Learned estimates of DFT results for real and hypothetical materials

When a cubic ZnGa2O4 (100)/cubic PbSe (100) stack is calculated with ML-r2SCAN+rVV10 (remark: this method failed a lab check), the work of separation is 1.02 J/m².